Estimates, from a fitted model

# ML-estimated band-gap energy [electron volts]; ML-estimated bulk modulus B [GPa]; ML-estimated thermal expansion coefficient α [×10⁻⁶ K⁻¹]
InSi 0.57, 59, 11.8
TlCuCr2Se4 0.62, 61, 11.9
Ge2.5Si0.5N4 3.6, 200, 3.9
Sn0.8Co0.2O2 (P4_2/mnm) 2.9, 210, 5.5
Cs4HgSe3TeHO0.5 1.7, 15, 28.9
RuSn0.4Ge0.6 0.10, 170, 9.6
GdCd3As3 0.51, 57, 11.5
AlCuS1.99O0.01 3.4, 100, 7.6
Bi3Br15Sm2 2.6, 16, 26.2
InAgGeSe4 1.7, 34, 9.0
SnC8O6 3.3, 13, 20.9
CaCu3Ti4S12 0.35, 90, 13.5
Ba2As1.7Sb0.3S5 2.1, 29, 17.1
Al0.63In0.37P 2.3, 80, 4.0
Na2CdGe2S4.5O1.5 3.1, 32, 12.6
GeSO4 5.7, 21, 19.7